Surrogate-model predictions

ML-predicted HSE06 hybrid DFT run on beta-Ga₂O₃, complex of a lithium-for-gallium substitution and an arsenic-for-gallium substitution finished: binding energy (positive if they attract) (As_Ga(+2) + Li_Ga(-2) → As_Ga–Li_Ga(0)) = 1.97 eV
ML-predicted HSE06 hybrid DFT run on 4H-SiC (P63mc), F on C's site next to S on C's site finished: binding energy (positive if they attract) (Fermi level at mid-gap) = 0.16 eV
estimated HSE06 hybrid DFT run on HfO2 (Pca21), Be on Hf's site next to interstitial F finished: binding energy (positive if they attract) (Be_Hf(0) + F_i(0) → Be_Hf–F_i(0)) = 1.84 eV
ML-estimated r2SCAN meta-GGA run on ZrO2 (P21/c), Ag migration by the interstitial mechanism, monoclinic, charge 0 finished: migration barrier = 1.98 eV
ML-predicted HSE06 hybrid DFT run on theta-Al₂O₃, complex of interstitial nitrogen and interstitial lithium finished: binding energy (positive if they attract) (Li_i(+1) + N_i(+2) → Li_i–N_i(+3)) = -0.99 eV
estimated HSE06 hybrid DFT run on 2H-AlN, complex of a chlorine-for-nitrogen substitution and a chlorine-for-nitrogen substitution (remark: shallow levels aren't counted) finished: transition level above valence band (+2/+1) = 4.69 eV
surrogate HSE06 hybrid DFT run on Si-I, complex of interstitial nickel and interstitial lithium finished: binding energy (positive if they attract) (Fermi level at the conduction band's bottom) = 0.08 eV
estimated r2SCAN meta-GGA run on wurtzite BeO, carbon interstitial migration, net charge 0 finished: migration barrier = 1.96 eV
ML-predicted HSE06 hybrid DFT run on bixbyite In2O3 (Ia-3), I on O's site next to Re on In's site finished: binding energy (positive if they attract) (I_O(+1) + Re_In(+1) + e⁻ → I_O–Re_In(+1)) = -0.01 eV
surrogate HSE06 hybrid DFT run on BN (F-43m), C on N's site next to Zn on B's site finished: binding energy (positive if they attract) (C_N(0) + Zn_B(-1) → C_N–Zn_B(-1)) = 0.27 eV
estimated HSE06 hybrid DFT run on α-quartz GeO₂, bromine interstitial migration, triply positive finished: migration barrier = 1.23 eV
ML-HSE06 hybrid DFT run on InGaZnO₄ (P2/m, #10), complex of a phosphorus-for-indium substitution and a calcium-for-zinc substitution, alloy with ordered site occupancy finished: binding energy (positive if they attract) (Fermi level at mid-gap) = 0.31 eV
ML-predicted HSE06 hybrid DFT run on alpha-quartz SiO₂, complex of interstitial fluorine and interstitial chromium finished: binding energy (positive if they attract) (Cr_i(+2) + F_i(-1) → Cr_i–F_i(+1)) = 3.08 eV
ML-estimated HSE06 hybrid DFT run on cubic InP (F4̄3m, #216), complex of a sulfur-for-phosphorus substitution and a calcium-for-indium substitution finished: binding energy (positive if they attract) (between neutral defects) = 1.99 eV
ML-predicted HSE06 hybrid DFT run on antiferrodistortive SrTiO₃, complex of a titanium vacancy defect and a silver-for-strontium substitution (remark: shallow levels aren't counted) finished: transition level above valence band (0/-1) = 0.8 eV
estimated HSE06 hybrid DFT run on rutile TiO₂, complex of an yttrium-for-titanium substitution and a germanium-for-titanium substitution (remark: shallow levels aren't counted) finished: transition level above valence band (0/-1) = 0.44 eV